Properties predicted by machine learning for possibly hypothetical materials (not simulated directly):

an ML model of the study of adsorption in HSE06 (starting from r2SCAN+rVV10's structures) gives the ScCoB4 (041) surface [Pbam] an adsorption energy of H by HSE06 of -1.06 eV.
ML-r²SCAN gives BaSr6Sb2O12 [Imma] a predicted band gap of 3.47 eV.
ML-r²SCAN gives Ba3Cu2Al9 [Immm] a shear modulus of 34.6 GPa.
ML-r2SCANh predicts that Zn3Ni3W2O12 [C2/c] (remark: without LO-TO splitting) has a top optical phonon of 857 cm-1.
ML-HSE gives interstitial C in HfO(CO3) [P-1] (remark: further charges may be stable) a transition level above valence band (+1/0) of 3.49 eV.
ML-r²SCAN predicts that SiO2/HfO2 (amorphous, oxide dipole layer with Cr/Zr = 50/50) (remark: a learned potential made the glass; this method failed a lab check; the HfO2 is largely crystalline) has a threshold shift of -0.214 V.
ML-r2SCAN+rVV10 predicts that Rb2AcPuSe4 [P2/m] has a hole mass of 1.63 m_e.
ML-r²SCAN gives ScPtSi2 [Pnma] a predicted band gap of 0.00 eV.
ML-r2SCAN+rVV10 predicts that the Ti (0001)–Al-terminated Ti3AlC2 (0001) (312 MAX structure) interface (remark: this method failed a lab check) has a work of separation of 3.81 J/m².
ML-r²SCAN gives the Ti2Pd2Cu (110) surface [Cmcm] a surface energy of 1.92 J/m2.
ML-rev-vdW-DF2 gives AuIBr3F3 [P-3m1] a predicted band gap of 0.70 eV.
ML-r2SCAN with HSE06 band edges gives MgAg on Si(110), with segregated W (remark: this method failed a lab check) an electron barrier of 0.55 eV.
ML-r2SCAN+rVV10 predicts that Nb3AsS6 [R-3m] has an energy of formation of -0.99 eV/atom.
ML-r2SCAN+rVV10 with HSE06 band edges gives a Cr_Zr center in ZrSe2 [P-3m1] (in the growth environment that most promotes this defect) (remark: further charges may be stable) a formation energy with Fermi level in mid gap of 0.41 eV.
ML-r2SCAN+rVV10 with HSE06 band edges predicts that 1L MoTe2/PtTe (remark: this method failed a lab check) has an electron barrier of 0.96 eV.
ML-r2SCAN+U and HSE06 gives Am2TaCu5SnO10 [Fddd] an electronic permittivity of 4.97.
ML-r²SCAN predicts that Ti2PdAuZn2 [P-6m2] has a plasma frequency of 3.51 eV.
an ML model of a dielectric-dependent hybrid with spin–orbit coupling gives K0.5Na0.5TaO3/SrZrO3, coherently strained to (001)-oriented La0.5Bi0.5ScO3 (remark: this method failed a lab check) an electron barrier from the first layer into the second of 1.75 eV.
ML-optB86b-vdW predicts that CoS2F [P21/c] has a predicted band gap of 0.00 eV.
ML-r2SCAN+rVV10 predicts that Rb2Ca2USe6 [C2/m] has a mean electron mass of 18.3 m_e.
ML-r²SCAN gives Ag2Ga2Se3S [C2] (at 300 K) an isotopically pure lattice thermal conductivity of 0.60 W/(m K).
ML-r2SCAN+rVV10 with HSE06 band edges gives a Vac_Rb center in Rb2MnP2S6 [P21/c] (remark: further charges may be stable) a transition level above valence band (0/-1) of 0.86 eV.
ML-r²SCAN gives Cu15Ga4 [C222] a plasma frequency of 6.53 eV.
ML-r²SCAN gives the Hg(OH)Br (100) surface [P212121] a surface energy of 0.18 J/m2.
ML-r2SCAN+rVV10 predicts that monolayer PtS2 on Nb(110) has a unrelaxed work of separation of 5.05 J/m².
ML-r2SCAN+rVV10 gives ScH2I [R-3m] (T = 300 K) an isotopically pure lattice thermal conductivity of 6.1 W/(m K).
ML-r²SCAN predicts that the Sc3HfO (10-10) surface [P-62m] has a work function of 3.35 eV.
ML-r2SCAN+D3 gives SiSbTeSe glass (atomic ratio Si:Sb:Te:Se = 15:5:64:16) (remark: a learned potential made the glass) a predicted gap without tail states of 1.14 eV.
ML-RPBE gives the (100) surface of Li2BeSiS4 [I-4] an adsorption energy of CH3 by RPBE of 1.37 eV.
ML-r²SCAN gives Co2TaGe [P4/mmm] a shear modulus of 95 GPa.
ML-r²SCAN gives the titanium–nitrogen anti-site defect pair in Ti6C2N [C2/m] (charge: 0) an energy to exchange two nearby atoms of 7.55 eV.
ML-r²SCAN predicts that CaNbRuIr [F-43m] has a shear modulus of 72 GPa.